The ML-estimated lattice constant c of Nb₄S₉Br₈ (I4mm, no. 107) is 10.17 Å.